Machine-learning estimates, not calculations

estimated DFT-HSE06 predicts that the (V_Al + Ge_Al) complex in theta-aluminium oxide (remark: shallow levels aren't counted) has a (0/1-) level relative to the valence band maximum of 1.31 eV.